Estimates, from a fitted model

compound | ML-estimated volume per atom [Å^3]
NaFe3As2O10: 12.3
LaInBr3Cl3: 29
K2Sr2InSe5: 30
CoH7C6B2ClO3: 11.5
RbAlPHO5: 11.9
Ho10Se14O: 24
H3O12Si3V2: 10.8
InPt7Y12: 24